| compound | method | ρ [g/cc] |
|---|---|---|
| a-As$_{43}$S$_{57}$ | an ML model of a learned potential | 3.04 |
| a-Si$_{0.66}$Y$_{0.34}$O$_{x}$N$_{y}$ (N/(N+O) = 0.16) | an ML model of a learned potential | 3.46 |
| a-S$_{28}$Sb$_{37}$Si$_{20}$Te$_{15}$ | an ML model of a learned potential | 4.06 |
| a-Y$_{2}$O$_{3}$-SiO$_{2}$-MgO (34 mol% MgO and 25.8 mol% Y$_{2}$O$_{3}$, balance SiO$_{2}$) | an ML model of a learned potential | 3.90 |